# Approximate values from a learned model (not first-principles results)

- crystalline Ir3Ag in contact with a-Al2O3, with 7 interfacial O atoms per nm²: ML-r2SCAN (remark: a learned potential made the glass) unrelaxed work of adhesion 1.59 J/m^2
- C7H4N2O2 (P2_12_12_1, #19): ML-HSE06 predicted bandgap 3.15 eV
- tetragonal YSi2 (103)/hexagonal Hf5Al3N (10-10): ML-r2SCAN+rVV10 (remark: this method failed a lab check) work of separation W_sep 2.54 J/m^2
- Ca3FeSbO7 (I4mm, #107): ML-r2SCAN+U and HSE06 clamped-ion dielectric permittivity ε(∞) 3.80
- Ag9SeS2N3O9 (P-42m), neutral O vacancy, O-rich: ML-r2SCAN ΔEf 1.21 eV
- V6Fe6SO24 (Ima2, #46): ML-HSE06 predicted bandgap 1.53 eV
- Ni5Si6 (P2_13, #198), (201) surface plane: ML-r2SCAN electron work function 4.79 eV
- C3H3ClN2 (P2_1/c, #14): ML-r2SCAN+rVV10 hole effective mass 5.6 m0
- GaSb (001)/LaIr2 interface: ML-r2SCAN with HSE06 band edges (remark: this method failed a lab check) Schottky barrier Φn 0.19 eV
- 35.7MgO–36.9SiO2–15.9B2O3–11.5P2O5 glass (mol%): ML-r2SCAN (remark: a learned potential made the glass) static relative permittivity 5.14
- magnesia (MgO) (P6_3mc, #186), O vacancy hopping, ion charge: -2, path: the easiest: ML-r2SCAN on a learned potential's paths activation energy for migration 1.74 eV
- cubic Al (111)/cubic CdTe (110) contact: ML-r2SCAN+rVV10 with HSE06 band edges (remark: this method failed a lab check) Schottky barrier Φn 0.24 eV